- CdZnTe2(112) [zincblende (110)] grown on BaGeO3(001): ML-r2SCAN+rVV10 with HSE06 band edges valence band offset Ev(film) − Ev(substrate) 2.75 eV
- amorphous In57Sn24Hf19 oxide: ML-r2SCAN+rVV10 (remark: a learned potential made the glass) formation energy E_f -2.18 eV per atom